Rough figures, taken from calculations and perturbed at random.

In the case of the gallium–vacancy complex (Ga_Ti–V_O) in rutile (titanium(IV) oxide) (remark: sensitive to the host's soft mode), the lowest energy found at a separation of 4.52 Å relative to the nearest-neighbor pair (charge state +1) from approximate r²SCAN is 0.1 eV.
The approximate r²SCAN result for the lowest energy found at a separation of 4.47 Å relative to the nearest-neighbor pair (charge state -3) of the magnesium–nitrogen complex (Mg_Zr–N_O) in monoclinic zirconium(IV) oxide is about -0.3 eV.
For the fluorine–magnesium complex (F_O–Mg_Ga) in monoclinic gallium sesquioxide, the lowest energy found at a separation of 3.65 Å relative to the nearest-neighbor pair (charge state 0) expected from approximate r²SCAN is about 0.43 eV.
The lowest energy found at a separation of 4.51 Å relative to the nearest-neighbor pair (charge state +1) for the nitrogen–vacancy complex (N_O–V_O) in anatase (titanium(IV) oxide) (remark: N_O–v_O(+1) is lower with its parts further apart; a level of N_O–v_O may be missing), according to approximate r²SCAN, is 0.4 eV.
In approximate r²SCAN, the lowest energy found at a separation of 3.83 Å relative to the nearest-neighbor pair (charge state +1) associated with the fluorine–gallium complex (F_O–Ga_In) in bixbyite diindium trioxide (Ia-3, no. 206) is 0.34 eV.
Approximate r²SCAN | a vacancy of O next to a vacancy of O in cubic Y2O3 (Ia-3) | lowest energy found at a separation of 4.87 Å relative to the nearest-neighbor pair (charge state +4) | about -0.1 eV
Approximate r²SCAN | the gallium–yttrium complex (Ga_Al–Y_Al) in α-aluminum(III) oxide (R-3c, no. 167) | lowest energy found at a separation of 3.85 Å relative to the nearest-neighbor pair (charge state 0) | about -0.02 eV
The predicted lowest energy found at a separation of 4.27 Å relative to the nearest-neighbor pair (charge state -1) for the germanium–nitrogen complex (Ge_Zr–N_O) in m-zirconium(IV) oxide, using approximate r²SCAN, is 0.19 eV.
System: the nitrogen–silicon complex (N_O–Si_Ge) in rutile germanium(IV) oxide; functional: approximate r²SCAN; lowest energy found at a separation of 3.35 Å relative to the nearest-neighbor pair (charge state -1): -0.01 eV.
For the arsenic–calcium complex (As_N–Ca_Ga) in α-gallium mononitride (remark: As_N–Ca_Ga can rearrange into a lower defect), the lowest energy found at a separation of 3.73 Å relative to the nearest-neighbor pair (charge state -1) expected from approximate r²SCAN is about -0.70 eV.
In the case of the germanium–sulfur complex (Ge_C–S_C) in diamond (carbon), the lowest energy found at a separation of 2.95 Å relative to the nearest-neighbor pair (charge state +2) from approximate r²SCAN is -0.67 eV.
Approximate r²SCAN lowest energy found at a separation of 5.28 Å relative to the nearest-neighbor pair (charge state -2) for the niobium–phosphorus complex (Nb_W–P_Se) in 2H-tungsten(IV) selenide (P6₃/mmc, no. 194): -0.27 eV.
